Estimates for ideal, clean interfaces

film of Ir(110) on ilmenite-type CaSnO3(01-12) by ML-predicted r2SCAN+rVV10 (remark: this method failed a lab check: work of separation) => ideal work of separation (W_sep) 1.83 J m-2
film of NiSi(001) on AuBr(001) by ML-predicted r2SCAN+rVV10 (remark: this method failed a lab check: work of separation) => ideal work of separation (W_sep) 0.45 J m-2
P42/mnm CoGa3(001) on Fm-3m PbS(100) by ML-predicted r2SCAN+rVV10 (remark: this method failed a lab check: work of separation) => ideal work of separation (W_sep) 1.28 J m-2
Fm-3m Ag(100) on P-43n Ag3PO4(110) by ML-predicted r2SCAN+rVV10 (remark: this method failed a lab check: work of separation) => ideal work of separation (W_sep) 1.52 J m-2
film of ScPdSb(110) on ZnO(0001)B by ML-predicted r2SCAN+rVV10 => ideal work of separation (W_sep) 2.03 J m-2
film of CuGaS2(110) on CsAu(110) by ML-predicted r2SCAN+rVV10 => ideal work of separation (W_sep) 0.72 J m-2
film of NdMg2(111) on Nb2GaC(0001) by ML-predicted r2SCAN+rVV10 => ideal work of separation (W_sep) 3.05 J m-2
film of K2SnCl6(111) on InSe(0001) [P63/mmc] by ML-predicted r2SCAN+rVV10 => ideal work of separation (W_sep) 0.23 J m-2